Calculated results with some random noise added

Calculations on Al_Y-Ca_Y in bixbyite yttrium sesquioxide with approximate HSE06 yield an acceptor level (0/-) above Ev of 1.71 eV.
With approximate HSE06, we obtain for Sn_In-V_In in CuAu-I ordered InGaAs₂ in P-4m2 (ordered mixed crystal) (remark: Sn_In–v_In can rearrange into a lower defect) a double acceptor level (-/2-) above Ev of 0.39 eV.
Calculations on Re_Mo-V_S in 2H-moly disulfide in P6₃/mmc with approximate HSE06 (remark: the donor level of Re_Mo is probably too deep) yield a pairing energy (> 0 is attractive) for (Re_Mo-V_S) (q = -1) formed from Re_Mo (q = 0) + V_S (q = -1) of 1.06 eV.
With approximate HSE06, we obtain for S_N-Nᵢ in hexagonal gallium mononitride (remark: the host may rearrange around S_N–N_i(+2)) a pairing energy (> 0 is attractive) for (S_N-Nᵢ) (q = +2) formed from S_N (q = +1) + Nᵢ (q = +1) of -2.19 eV.
With approximate HSE06, we obtain for Zn_Al-V_Al in wurtzite aluminium nitride (remark: Zn_Al–v_Al(+1) can rearrange into a lower defect; Zn_Al–v_Al can rearrange into a lower defect; v_Al can rearrange into a lower defect) a pairing energy (> 0 is attractive) for Fermi level at the valence band maximum of -0.3 eV.
With approximate r²SCAN, we obtain for vacancy-mediated tin diffusion on the gallium sublattice in gallium(III) antimonide in F-43m (zinc-blende, q=-2) a ΔEm for 3D migration of 2.13 eV.
With approximate HSE06, we obtain for Al_Hf-In_Hf in m-hafnium(IV) oxide (remark: the host may rearrange around Al_Hf–In_Hf(0)) a pairing energy (> 0 is attractive) for (Al_Hf-In_Hf) (q = 0) formed from Al_Hf (q = 0) + In_Hf (q = 0) of 1.88 eV.
Calculations on migration of the hafnium interstitial in zinc monoxide in P6₃mc (wurtzite, q=+4) with approximate r²SCAN yield a barrier to migration along the (0 0 1) plane of 1.74 eV.
With approximate HSE06, we obtain for C_Si-O_C in beta-carborundum a pairing energy (> 0 is attractive) for neutral pair from neutral constituents of 2.25 eV.
With approximate r²SCAN, we obtain for migration of the gold interstitial in strontium titanium trioxide in I4/mcm (tetragonal, q=+3) (remark: r2SCAN's barrier changed by -0.31 eV from the smaller supercell to the larger, so it may not be converged in the cell's size) a ΔEm for 3D migration of 2.99 eV.
With approximate HSE06, we obtain for B on Si's site next to Ge on Si's site in β-Si3N4 in P63/m a pairing energy (> 0 is attractive) for (B_Si-Ge_Si) (q = 0) formed from B_Si (q = 0) + Ge_Si (q = 0) of 0.49 eV.
With approximate HSE06, we obtain for Ge_Si-Zn_Si in diamond cubic elemental silicon in Fd-3m a pairing energy (> 0 is attractive) for Fermi level at the conduction band minimum of -0.03 eV.
Calculations on N on Se's site next to interstitial H in zinc-blende ZnSe in F-43m with approximate HSE06 yield a pairing energy (> 0 is attractive) for (N_Se-Hᵢ) (q = 0) formed from N_Se (q = -1) + Hᵢ (q = +1) of 2.39 eV.
Calculations on Al_Ga-F_O in β-gallium sesquioxide with approximate HSE06 yield a pairing energy (> 0 is attractive) for (Al_Ga-F_O) (q = +1) formed from Al_Ga (q = 0) + F_O (q = +1) of -0.14 eV.
Calculations on migration of the lanthanum interstitial in hafnium(IV) silicate in I4₁/amd (zircon-type, q=+3) with approximate r²SCAN yield an Em along [0 0 1] of 2.3 eV.
With approximate HSE06, we obtain for Zn_Al-Zr_Al in corundum (aluminum(III) oxide) a pairing energy (> 0 is attractive) for (Zn_Al-Zr_Al) (q = +1) formed from Zn_Al (q = 0) + Zr_Al (q = +1) of 0.34 eV.
With approximate HSE06, we obtain for migration of the bromine interstitial in tungsten(IV) selenide in P6₃/mmc (bulk 2H, q=+1) a barrier to migration along the (0 0 1) plane of 0.19 eV.
With approximate r²SCAN, we obtain for migration of the silicon interstitial in boron monoarsenide in F-43m (zinc-blende, q=0) a ΔEm for 3D migration of 2.12 eV.
Calculations on Sc migration by the vacancy mechanism in CdTe in F-43m (zinc-blende, on Cd's site, paired with a vacancy of Cd, charge -1) with approximate r²SCAN yield a ΔEm for 3D migration of 0.88 eV.
Calculations on F_O-Hᵢ in wurtzite beryllium monoxide with approximate HSE06 yield a pairing energy (> 0 is attractive) for (F_O-Hᵢ) (q = 0) formed from F_O (q = +1) + Hᵢ (q = -1) of 1.57 eV.
Calculations on Ag migration by the interstitial mechanism in GeO2 in P3121 (α-quartz, charge +1) with approximate HSE06 yield an Em along [0 0 1] of 0.08 eV.
Calculations on Mg_Zn-V_Zn in indium gallium zinc oxide in P2/m (ordered mixed crystal) with approximate HSE06 yield a pairing energy (> 0 is attractive) for Fermi level at the conduction band minimum of 0.29 eV.
Calculations on Mo_W-V_S in tungstenite (tungsten(IV) sulfide) in P6₃/mmc with approximate HSE06 yield a pairing energy (> 0 is attractive) for (Mo_W-V_S) (q = 0) formed from Mo_W (q = 0) + V_S (q = 0) of -0.37 eV.
With approximate HSE06, we obtain for Zn on In's site next to a vacancy of In in bixbyite In2O3 in Ia-3 (remark: the host may rearrange around Zn_In–v_In(+1); the host may rearrange around Zn_In–v_In(0)) a donor level (+/0) above Ev of 0.52 eV.
With approximate HSE06, we obtain for Be_In-P_In in zinc-blende indium monophosphide a donor level (+/0) above Ev of 0.76 eV.
Calculations on Mg_B-Hᵢ in h-boron nitride in P6₃/mmc with approximate HSE06 yield a pairing energy (> 0 is attractive) for Fermi level at the valence band maximum of 1.63 eV.
With approximate r²SCAN, we obtain for vacancy-mediated manganese diffusion on the titanium sublattice in titanium(III) nitride in Fm-3m (rock-salt) a ΔEm for 3D migration of 3.5 eV.
With approximate HSE06, we obtain for V_O-V_O in cubic scandium sesquioxide in Ia-3 (remark: at or just beyond a band edge in HSE06) a double acceptor level (-/2-) below Ec of -0.06 eV.
Calculations on P migration by the interstitial mechanism in Si2N2O in Cmc21 (orthorhombic, charge +1) with approximate r²SCAN yield an Em along [0 0 1] of 0.88 eV.
With approximate HSE06, we obtain for migration of the gallium interstitial in zirconium(IV) silicate in I4₁/amd (zircon-type, q=+3) an Em along [0 0 1] of 0.22 eV.
Calculations on La_Zr-W_Hf in hafnium zirconate in Pc (ordered mixed crystal) with approximate HSE06 yield a pairing energy (> 0 is attractive) for (La_Zr-W_Hf) (q = +1) formed from La_Zr (q = -1) + W_Hf (q = +2) of 0.75 eV.
Calculations on F_O-V_O in alpha-tin(II) oxide with approximate HSE06 yield a pairing energy (> 0 is attractive) for neutral pair from neutral constituents of 0.01 eV.